KLiOs2F12 (space group Pmmn, #59), at a temperature of 300 K | ML-r2SCAN | isotopically pure κph 0.70 W/m·K
In4Si2HgSe2S8 (space group P-1, #2), at a temperature of 300 K | ML-r2SCAN+rVV10 | isotopically pure κph 0.77 W/m·K
SrMnO2Br (space group Cmcm, #63), at a temperature of 300 K | ML-r2SCAN+U | isotopically pure κph 5.5 W/m·K
GaAlTeO6 (space group P-31c, #163) | ML-r2SCAN | lattice contribution to the thermal conductivity at room temperature (directional average, single isotope per element, r2SCAN + BTE) 17.0 W/m·K
InScVF6 (space group P312, #149), at a temperature of 300 K | ML-r2SCAN+U | isotopically pure κph 1.11 W/m·K
Rb2ZnF4 (space group I4/mmm), at 300 K | ML-r2SCAN+U | isotopically pure κph 2.27 W/m·K
Al2TeSe (space group P-6m2) | ML-r2SCAN+rVV10 | lattice contribution to the thermal conductivity at room temperature (directional average, single isotope per element, r2SCAN + BTE) 17.7 W/m·K
La3BeAlS7 (space group P63, #173), at a temperature of 300 K | ML-r2SCAN | isotopically pure κph 2.36 W/m·K
Sr2Hf7GeO18 (space group P63, #173), at a temperature of 300 K | ML-r2SCAN | isotopically pure κph 2.67 W/m·K
Gd2PrBiO6 (space group P21/c, #14), at a temperature of 300 K | ML-r2SCAN | isotopically pure κph 1.83 W/m·K
C30H41KO6Si (space group R3m, #160) | ML-r2SCAN | lattice contribution to the thermal conductivity at room temperature (directional average, single isotope per element, r2SCAN + BTE) 1.12 W/m·K
MgMn2SnO6 (space group R3, #146), at a temperature of 300 K | ML-r2SCAN+U | isotopically pure κph 9.3 W/m·K
RbNdS2 (space group P-1, #2), at a temperature of 300 K | ML-r2SCAN+rVV10 | isotopically pure κph 2.61 W/m·K
ZnBeTe2 (space group I-42d, #122), temperature: 300 | ML-r2SCAN+rVV10 | lattice contribution to the thermal conductivity at room temperature (directional average, single isotope per element, r2SCAN + BTE) 19.0 W/m·K
Al2PdCl3F3 (space group P2/m, #10), at a temperature of 300 K | ML-r2SCAN | isotopically pure κph 4.4 W/m·K
C2H6N2S (space group P-1, #2) | ML-r2SCAN | lattice contribution to the thermal conductivity at room temperature (directional average, single isotope per element, r2SCAN + BTE) 1.82 W/m·K
Tm3AgSiS7 (space group P63, #173), at a temperature of 300 K | ML-r2SCAN | isotopically pure κph 1.52 W/m·K
CoAgS2 (space group P63/mmc), at 300 K | ML-r2SCAN | isotopically pure κph 24.0 W/m·K
SrSnS2 (space group Pm, #6), at a temperature of 300 K | ML-r2SCAN | isotopically pure κph 2.65 W/m·K
Rb4FeCrO8 (space group Pmn21, #31), at a temperature of 300 K | ML-r2SCAN+U | isotopically pure κph 0.57 W/m·K
MgTl2Si2C8 (space group P21, #4), at a temperature of 300 K | ML-r2SCAN | isotopically pure κph 7.8 W/m·K
LiSm2YTe5 (space group Immm, #71), at a temperature of 300 K | ML-r2SCAN | isotopically pure κph 1.71 W/m·K
Se3S (space group Fmmm, #69), at a temperature of 300 K | ML-r2SCAN | isotopically pure κph 1.08 W/m·K
KNaSb2O6 (space group P63/m, #176), at a temperature of 300 K | ML-r2SCAN | isotopically pure κph 4.4 W/m·K